Estimated by a model fitted to DFT

According to ML-r2SCAN+rVV10, Pr₂O₂Te(103) on top of RbF(100) has a work of interfacial separation of 0.47 J m⁻².
According to ML-r2SCAN+rVV10, BaAl₂O₄(0001) on top of LiTa₃O₈(010) has a work of interfacial separation of 1.73 J m⁻².
According to ML-r2SCAN+rVV10, PrPt₂(110) on top of GaAs(110) (remark: this method failed a lab check: work of separation) has a work of interfacial separation of 1.91 J m⁻².
According to ML-r2SCAN+rVV10, the Y(0001)–C(0001) (graphite structure) interface (remark: this method failed its lab check) has a work of separation (WoS) of 1 J m⁻².
At the ML-r2SCAN+rVV10 level, In(101) on top of CoCr₂O₄(111) (remark: this method failed a lab check: work of separation) shows a work of interfacial separation of 1.29 J m⁻².
According to ML-r2SCAN+rVV10, LiPb(112̄0) on top of Be(0001) has a work of interfacial separation of 1.39 J m⁻².
According to ML-r2SCAN+rVV10, Hf₂S(101̄2) on top of TiN(100) has a work of interfacial separation of 2.19 J m⁻².
At the ML-r2SCAN+rVV10 level, InSe(0001) [P6̄m2] on top of TlInSe₂(100) shows a work of interfacial separation of 0.22 J m⁻².
According to ML-r2SCAN+rVV10, P63mc BeO(11-20) on Pm-3m RbCaF3(110) has a work of interfacial separation of 0.92 J m⁻².
According to ML-r2SCAN+rVV10, Fm-3m Rb2Se(111) on Fd-3m Ge(100) has a work of interfacial separation of 0.46 J m⁻².
At the ML-r2SCAN+rVV10 level, Nb₂Se(001) on top of K₂SnCl₆(100) (remark: this method failed a lab check: work of separation) shows a work of interfacial separation of 0.4 J m⁻².
According to ML-r2SCAN+rVV10, NiS(112̄0) on top of CuAlSe₂(110) (remark: this method failed a lab check: work of separation) has a work of interfacial separation of 1 J m⁻².
According to ML-r2SCAN+rVV10, TmIn₃(110) on top of TiH₂(101) has a work of interfacial separation of 1.57 J m⁻².
At the ML-r2SCAN+rVV10 level, Tb(0001) on top of LaH₂(111) shows a work of interfacial separation of 1.79 J m⁻².
At the ML-r2SCAN+rVV10 level, Bi(0001) on top of cubic ZnS(110) (remark: this method failed a lab check: work of separation) shows a work of interfacial separation of 0.33 J m⁻².
At the ML-r2SCAN+rVV10 level, Be(101̄0) on top of AuSn(0001) shows a work of interfacial separation of 2.54 J m⁻².
At the ML-r2SCAN+rVV10 level, Ta₂C(101̄0) on top of Ti(0001) shows a work of interfacial separation of 7.29 J m⁻².
According to ML-r2SCAN+rVV10, Fe(110) on ZnF2(100) (rutile structure) (remark: this method has passed no lab check, and failed one on pairs that react) has a work of separation (WoS) of 1.31 J m⁻².
According to ML-r2SCAN+rVV10, Fm-3m Ir(111) on P6/mmm La10Si8O3(10-10) has a work of interfacial separation of 3.9 J m⁻².
At the ML-r2SCAN+rVV10 level, Ti₂C(110) on top of TaAs(101) shows a work of interfacial separation of 4.05 J m⁻².
According to ML-r2SCAN+rVV10, TaO₂(101) on top of GdScO₃(110) (remark: this method failed a lab check: work of separation) has a work of interfacial separation of 2.58 J m⁻².
According to ML-r2SCAN+rVV10, tetragonal MoO₂(001) on top of Ca₃BiN(100) (remark: this method failed a lab check: work of separation) has a work of interfacial separation of 2.13 J m⁻².
At the ML-r2SCAN+rVV10 level, Pnma MoGe2(001) on P63/mmc Os(10-10) shows a work of interfacial separation of 4.51 J m⁻².
At the ML-r2SCAN+rVV10 level, Mo₃Ge(100) on top of Mo₃Te₄(101̄1) shows a work of interfacial separation of 2.25 J m⁻².
At the ML-r2SCAN+rVV10 level, NdCd(100) on top of Ir₃Ge₇(100) shows a work of interfacial separation of 3.08 J m⁻².
According to ML-r2SCAN+rVV10, Fd-3m HfMo2(110) on P-31m BaSb2O6(10-11) (remark: this method failed a lab check: work of separation) has a work of interfacial separation of 3.78 J m⁻².
At the ML-r2SCAN+rVV10 level, P21/m Nb2Se3(10-1) on C2/m TaSb2(10-1) shows a work of interfacial separation of 0.43 J m⁻².
At the ML-r2SCAN+rVV10 level, I4122 CdAs2(110) on P42/mnm Bi2MgO6(101) shows a work of interfacial separation of 2.36 J m⁻².
According to ML-r2SCAN+rVV10, the Hf(0001)–ZrSi(210) (FeB type) interface (remark: this method has passed no lab check, and failed one on pairs that react) has a work of separation (WoS) of 3.7 J m⁻².
At the ML-r2SCAN+rVV10 level, ScRh₃(100) on top of Al(110) shows a work of interfacial separation of 5.44 J m⁻².
At the ML-r2SCAN+rVV10 level, Pm-3m NbO(100) on Pnnm RuP2(101) (remark: this method failed a lab check: work of separation) shows a work of interfacial separation of 3.83 J m⁻².
At the ML-r2SCAN+rVV10 level, V₃B₂(110) on top of YZn(110) shows a work of interfacial separation of 3.43 J m⁻².